Machine-learning estimates, not calculations

compound  theory  remark  work of separation [J/m²]
film of cubic ThTe(111) on tetragonal K2MgH4(001)  ML-estimated r2SCAN+rVV10  this method failed a lab check: work of separation  0.48